## LaIr2/O-terminated diamond(111) interface
ML-r²SCAN results
interfacial energy: -3.1 J m-2

## Au2Bi/indium phosphide (001) interface
ML-r²SCAN results
interfacial energy: 0.4 J m-2

## ruthenium dioxide/H-terminated diamond(110) interface
ML-r²SCAN results
interfacial energy: 0.4 J m-2

## HfMo2/boron phosphide (001) interface
ML-r²SCAN results
interfacial energy: 1.0 J m-2

## ZrGe2 on BP(001)
ML-r²SCAN results
interfacial energy: 0.9 J m-2

## Ru2Si/3C-SiC(001) interface
ML-r²SCAN results
interfacial energy: 1.6 J m-2

## TaPt3/aluminum nitride (000-1) interface
ML-r²SCAN results
interfacial energy: 2.2 J m-2

## erbium/Ga2AsSb(110) interface
ML-r²SCAN results
interfacial energy: -3.1 J m-2

## Sc2Sb on In2AsP(110)
ML-r²SCAN results
interfacial energy: -0.9 J m-2

## Ni2Ge on c-BN(110)
ML-r²SCAN results
interfacial energy: 3.8 J m-2

## Ni5Ga3 on Ge(001)
ML-r²SCAN results
interfacial energy: 0.9 J m-2

## TiAl2/O-terminated diamond(001) interface
ML-r²SCAN results
interfacial energy: -4.4 J m-2